P63/mmc V2AlC(0001) on Fm-3m Pt(100), fit 3 by ML-r2SCAN+rVV10 (remark: this method failed a lab check) → work per unit area to separate the interface into two free surfaces 6.58 J/m^2
X1-La2SiO5(100)/tetragonal tin dioxide (110) interface by ML-r2SCAN+rVV10 with HSE06 band edges → valence band step from SnO2 to La2SiO5 0.57 eV
Zr4Ta4NbAl4C [C2] by ML-r²SCAN → resistivity ρ at 300 K 131 micro-ohm cm
CdCr3Se4 [P-1] by ML-r²SCAN → effective mass of holes 1.88 m₀
PtBe4O7 [Cm] by ML-r²SCAN → shear modulus 105 GPa
Ta0.71Mg0.29OxNy glass (N/(N+O) = 0.06) by an ML model of a learned potential → mass density (ρ) 6.09 g/cm^3
tantalum nitride (10-10) [P-62m]/cubic calcium telluride (100) interface by ML-r2SCAN+rVV10 with HSE06 band edges (remark: this method failed a lab check) → Schottky barrier to the conduction band 0.72 eV
In0.5625Al0.4375P/In0.125Al0.5625Ga0.3125As0.4375Sb0.5625 on InP(001) by ML-HSE06 + SOC (remark: this method failed a lab check) → valence band step from In0.125Al0.5625Ga0.3125As0.4375Sb0.5625 to In0.5625Al0.4375P -0.81 eV
cadmium selenide/Al0.1875Ga0.8125Sb heterostructure, coherently strained to (001)-oriented Cd0.6875Mg0.3125Se by ML-HSE06 + SOC (remark: this method failed a lab check) → valence band step from Al0.1875Ga0.8125Sb to CdSe -1.42 eV
TiIr contact to gallium nitride (000-1) by ML-r2SCAN with HSE06 band edges (remark: this method failed a lab check) → Schottky barrier to the conduction band 0.70 eV
tantalum nitride (100) contact to 1L-PdSe2 by ML-r2SCAN+rVV10 → unrelaxed W_sep 3.73 J/m^2
CuH6C6N4Cl2(201) surface [Pm], from the bulk band edges by ML-r2SCAN+rVV10 → valence band maximum below the vacuum level 6.51 eV